Q: What does ML-DFT-r2SCAN give for a neutral Si-site vacancy in ZrPdSi (Pnma, orthorhombic) (Si-rich)?
A: The E_f is 3.44 eV.